ML-r2SCAN + spin-orbit coupling predicts that C12Li10N2 (Pc) has a r2SCAN+SOC band gap of 1.73 eV.
ML-DFT (r2SCAN) predicts that K2CdF8 (P4/mcc) has a m_e* in the ab plane of 11.7 mₑ.
ML-DFT (r2SCAN) gives SnCu2Ag8 (C2/m) a N(E_F) including spin-orbit coupling of 0.266 per eV per atom.
ML-DFT (r2SCAN) gives La4Ge7 (C2221) a universal anisotropy index A^U of 0.220.
ML-hybrid DFT (HSE06) predicts that Pd4LaSe2 (P42/mnm) has an estimated min. direct gap (incl. SOC) of 0.59 eV.
ML-DFT (r2SCAN) predicts that Be2AgCsF6 (Imm2) has an atomisation energy per atom of 4.63 eV atom⁻¹.
ML-r2SCAN+U shifted to the HSE06 gap gives WCoTbNaO6 (P21) a η_max of an ideal 0.5 μm thick solar cell (direct transitions only) of 0.4 %.
ML-DFT (r2SCAN) predicts that Nb3Rh4Ge (Pmma) has an interband ε_2 at 0.75 eV of 67.
ML-DFT (r2SCAN) predicts that BaCo3S6 (R-3) has an interband ε_2 at 5 eV of 5.68.
ML-r2SCAN + spin-orbit coupling gives VLa3O4Se2F2 (P-1) a valence-band spin splitting of 0.00 meV.
ML-DFT (r2SCAN) gives RhMn2Ti (P4mm) a bulk modulus under hydrostatic loading of 119 GPa.
ML-DFT (r2SCAN) predicts that CrCo3Ni2 (C2/m) has a ρλ along the most favorable axis of 8.8 ×10⁻¹⁶ Ω m².